Properties predicted by machine learning for possibly hypothetical materials (not first-principles results).

In in Ag at 600 K; ML-DFT-r2SCAN; Gibbs free energy of grain boundary segregation -0.1 eV
cubic GaN (110) on monoclinic ScNbO₄ (110), lattice match 2; ML-r²SCAN+rVV10 with HSE06 band edges; barrier height for holes going from GaN to ScNbO₄ 1.8 eV
Tl₂NiCl₂F₂ (C2/m), evaluated at temperature T = 300 K; ML-r²SCAN+U; monoisotopic lattice thermal conductivity 0.9 W/(m K)
Ir (001)/ScN (001); ML-r²SCAN+rVV10 (remark: this method failed a lab check); work of interfacial separation per unit area 2.5 J/m^2
CdSe (cadmium(II) selenide) (F4̄3m), (331) face; ML-DFT-r2SCAN; ionisation energy 5.8 eV
bilayer MgC2S2O6F6; ML-r²SCAN+rVV10 (remark: this method failed a lab check); separation work 0.14 J/m^2
cubic RbH (100)/β-Li₃Sb (111) stack; ML-r²SCAN+rVV10 (remark: this method failed a lab check); interface separation energy 0.7 J/m^2
CaAg₃GaBi₃Si₁₂ (R3̄); ML-DFT-r2SCAN; bulk modulus K 69 GPa
BaGaSbS₄ (P2₁/m); ML-r²SCAN+rVV10; m_e* 0.8 mₑ
RhPdBe₂ (Pmma), (001) face; ML-DFT-r2SCAN; DFT-r2SCAN adsorption energy of atomic fluorine -0.9 eV
rhombohedral Al₂O₃ (011̄2)/tetragonal InGaAs₂ (100) [zincblende (110)] stack; ML-r²SCAN+rVV10 (remark: this method failed a lab check); interface separation energy 0.6 J/m^2
Na₃Al₃SiS₄Se₄ (P2); ML-r²SCAN+rVV10; ΔE_f -1.2 eV per atom